Estimates for ideal, clean interfaces

Calculations on P63/mcm Zr5Si3(10-10) on Pnma SrSnO3(001) with ML-predicted r²SCAN+rVV10 (remark: this method failed a lab check: work of separation) yield an ideal work of separation of 3.6 J/m2.